Machine-learning estimates, not calculations

Calculations on the C15 MgCu2(110)/orthorhombic NiSi(001) interface with ML-r2SCAN+rVV10 yield a work of separation (WoS) of 3.25 J m⁻².

With ML-r2SCAN+rVV10, we obtain for the rock-salt NdSb(100)/cubic NiMnSb(110) interface a work of separation (WoS) of 1.36 J m⁻².

Calculations on the cubic ZnSe(111)B/hexagonal CaIn2P2(0001) interface with ML-r2SCAN+rVV10 yield a work of separation (WoS) of 1.07 J m⁻².

Calculations on the tetragonal Pb2ZrTiO6(110) [perovskite (100)]/cubic ZnSe(110) interface with ML-r2SCAN+rVV10 yield a work of separation (WoS) of 0.67 J m⁻².

With ML-r2SCAN+rVV10, we obtain for the cubic Fe(110)/cubic CdTe(110) interface (remark: this method failed a lab check: work of separation) a work of separation (WoS) of 1.46 J m⁻².

Calculations on the monoclinic HfTe3(001)/orthorhombic Ba2ZnAs2(010) interface with ML-r2SCAN+rVV10 (remark: this method failed a lab check: work of separation) yield a work of separation (WoS) of 0.62 J m⁻².

Calculations on I4/mmm Hf3Te2(001) on 4H SiC(11-20) with ML-r2SCAN+rVV10 (remark: this method failed a lab check: work of separation) yield a work of separation (WoS) of 0.68 J m⁻².

With ML-r2SCAN+rVV10, we obtain for the trirutile MgSb2O6(001)/tetragonal Ba2ZrO4(001) interface a work of separation (WoS) of 1.26 J m⁻².